# Properties predicted by machine learning for real and hypothetical materials (not simulated directly)

- Cl in Ti at 500 K: ML-DFT (r2SCAN) grain boundary segregation free energy -0.4 eV
- Br in hcp Co at 450 K: ML-DFT (r2SCAN) grain boundary segregation free energy -1.1 eV
- Rh host with Ti solute at T = 600 K: ML-DFT (r2SCAN) grain boundary segregation free energy -0.2 eV
- Mo host with P solute at T = 800 K: ML-DFT (r2SCAN) grain boundary segregation free energy -1.8 eV
- Au host with In solute at T = 600 K: ML-DFT (r2SCAN) grain boundary segregation free energy -0.3 eV
- Mn in Pt at 650 K: ML-DFT (r2SCAN) grain boundary segregation free energy 0.1 eV
- In in Au at 450 K: ML-DFT (r2SCAN) grain boundary segregation free energy -0.3 eV
- Cu host with Br solute at T = 500 K: ML-DFT (r2SCAN) grain boundary segregation free energy -1.2 eV